Rough figures, taken from calculations and perturbed at random.

Approximate HSE06 with spin–orbit coupling valence-band offset (Al0.5625Ga0.4375As0.6875P0.3125 minus AlAs0.75P0.25) for an Al0.5625Ga0.4375As0.6875P0.3125/AlP0.25As0.75 heterostructure grown on GaAs0.375P0.625(001): about 0.40 eV.
System: an In0.125Al0.875As0.6875Sb0.3125/Al0.1875Ga0.8125As0.5625Sb0.4375 heterostructure grown on InP(001); functional: approximate HSE06 with spin–orbit coupling; valence-band offset (In0.125Al0.875As0.6875Sb0.3125 minus Al0.1875Ga0.8125As0.5625Sb0.4375): -0.56 eV.
System: SrTiO3/KTaO3 on K0.5Ag0.5Ta0.25Sb0.75O3(001); functional: approximate dielectric-dependent hybrid with spin–orbit coupling; valence-band offset (SrTiO3 minus KTaO3): 0.3 eV.
The predicted valence-band offset (Al0.125Ga0.875N minus In0.1875Al0.8125N) for a Ga0.875Al0.125N/Al0.8125In0.1875N heterostructure grown on GaN(0001) (remark: this method failed a lab check: barrier for holes), using approximate HSE06 with spin–orbit coupling, is 0.05 eV.
In approximate HSE06 with spin–orbit coupling, the valence-band offset (In0.25Al0.3125Ga0.4375As0.6875Sb0.3125 minus GaAs0.3125Sb0.6875) associated with an In0.25Al0.3125Ga0.4375As0.6875Sb0.3125/GaSb0.6875As0.3125 heterostructure grown on InP(110) is about -0.55 eV.
Using approximate HSE06 with spin–orbit coupling, we find that the valence-band offset (In0.3125Al0.6875N minus Al0.625Ga0.375N) for an Al0.6875In0.3125N/Ga0.375Al0.625N heterostructure grown on GaN(0001) (remark: this method failed a lab check: barrier for holes) is 0.40 eV.
Modelling an In0.5625Al0.25Ga0.1875As/In0.5Al0.0625Ga0.4375As heterostructure grown on InP(001) with approximate HSE06 with spin–orbit coupling, one finds that the valence-band offset (In0.5625Al0.25Ga0.1875As minus In0.5Al0.0625Ga0.4375As) is 0.03 eV.
As for a Mg0.75Zn0.25Se/Zn0.5Hg0.5Se heterostructure grown on InP(001), the valence-band offset (Zn0.25Mg0.75Se minus Hg0.5Zn0.5Se) with approximate HSE06 with spin–orbit coupling comes out at -0.75 eV.
Within approximate dielectric-dependent hybrid with spin–orbit coupling, the valence-band offset (β-Al0.5Ga1.5O3 minus β-Al0.75Ga1.25O3) for a β-Ga1.5Al0.5O3/β-Ga1.25Al0.75O3 heterostructure grown on β-Al0.5Ga1.5O3(010) (remark: this method failed a lab check: barrier for holes) comes to about 0.19 eV.
Checked the approximate HSE06 with spin–orbit coupling valence-band offset (Zn0.9375Cd0.0625S minus GaAs0.3125P0.6875) for a Cd0.0625Zn0.9375S/GaP0.6875As0.3125 heterostructure grown on Al0.9375Ga0.0625P(110) and got -1.45 eV.
As for a KNbO3/SrHf0.5Zr0.5O3 heterostructure grown on NdScO3(001), the valence-band offset (KNbO3 minus SrZr0.5Hf0.5O3) with approximate dielectric-dependent hybrid with spin–orbit coupling comes out at about 0.53 eV.
According to approximate HSE06 with spin–orbit coupling, the valence-band offset (Zn0.1875Mg0.8125Se minus ZnSe0.6875Te0.3125) for Zn0.1875Mg0.8125Se/ZnSe0.6875Te0.3125 on InP(001) equals about -1.14 eV.
